{"formula": "ZrV4Mo5", "sg": "P4/mmm", "xc": "ML-DFT (r2SCAN)", "bulk modulus B [GPa]": 210}
{"formula": "Re4O", "sg": "P-3m1", "xc": "ML-r²SCAN+U", "bulk modulus B [GPa]": 276}
{"formula": "La2AgAl3", "sg": "Pccn", "xc": "ML-DFT (r2SCAN)", "bulk modulus B [GPa]": 63}
{"formula": "Ba8Mg2Ge", "sg": "C2/m", "xc": "ML-DFT (r2SCAN)", "bulk modulus B [GPa]": 11.8}